Machine-learning estimates, not calculations

We ran ML-estimated HSE06 on interstitial nitrogen adjacent to interstitial fluorine (N$_{\mathrm{i}}$–F$_{\mathrm{i}}$) in monoclinic hafnia (remark: shallow levels aren't counted) and found that its transition level above valence band (+1/0) is 2.24 eV.

When substitutional niobium on the gallium site adjacent to substitutional nitrogen on the oxygen site (Nb$_{\mathrm{Ga}}$–N$_{\mathrm{O}}$) in β-gallium(III) oxide (C2/m, No. 12) is calculated with ML-HSE06 (remark: shallow levels aren't counted), the transition level above valence band (+1/0) is 3.57 eV.

When substitutional zinc on the aluminum site adjacent to substitutional yttrium on the aluminum site (Zn$_{\mathrm{Al}}$–Y$_{\mathrm{Al}}$) in aluminum nitride (AlN) is calculated with ML-predicted HSE06 (remark: shallow levels aren't counted), the transition level above valence band (+1/0) is 0.19 eV.

We ran ML-predicted HSE06 on P on O's site next to interstitial F in monoclinic ZrO2 (P21/c) (remark: shallow levels aren't counted) and found that its transition level above valence band (+5/+4) is 0.88 eV.

When substitutional titanium on the lanthanum site adjacent to substitutional hafnium on the lanthanum site (Ti$_{\mathrm{La}}$–Hf$_{\mathrm{La}}$) in hexagonal lanthana (P-3m1, No. 164) is calculated with surrogate HSE06 (remark: shallow levels aren't counted), the transition level above valence band (0/-1) is 4.9 eV.

When interstitial manganese adjacent to substitutional beryllium on the aluminum site (Mn$_{\mathrm{i}}$–Be$_{\mathrm{Al}}$) in theta-aluminum oxide is calculated with ML-estimated HSE06 (remark: shallow levels aren't counted), the transition level above valence band (+1/0) is 3.54 eV.

When interstitial hydrogen adjacent to substitutional zirconium on the gallium site (H$_{\mathrm{i}}$–Zr$_{\mathrm{Ga}}$) in gallium(III) nitride (GaN) is calculated with ML-HSE06 (remark: shallow levels aren't counted), the transition level above valence band (+2/0) is 2.1 eV.

When interstitial fluorine adjacent to substitutional cadmium on the carbon site (F$_{\mathrm{i}}$–Cd$_{\mathrm{C}}$) in 4H-silicon carbide (P6$_{3}$mc, No. 186) is calculated with surrogate HSE06 (remark: shallow levels aren't counted), the transition level above valence band (-1/-2) is 2.13 eV.